{"compound": "RbPrZnTe3", "space_group": "P1", "method": "ML-r²SCAN+rVV10", "mean electron mass [m_e]": 0.59}
{"compound": "PbGd2ZrO7", "space_group": "Imma", "system": "O and Gd on each other's sites, charge: 0", "method": "ML-r2SCAN", "energy to exchange two nearby atoms [eV]": 6.76}